Surrogate-model predictions

Crystal & Space group & System & Theory & Result \\
\hline
monoclinic ZrO2 & P21/c & Nb on Zr's site next to Ta on Zr's site & ML-predicted DFT-HSE06 & binding energy (positive if they attract) (between neutral defects) 0.39 eV \\
IGZO & P2/m & arsenic-silicon pair (As_In–Si_Zn), atomically ordered alloy & ML-predicted DFT-HSE06 & binding energy (positive if they attract) (Fermi level at the valence band's top) -0.9 eV \\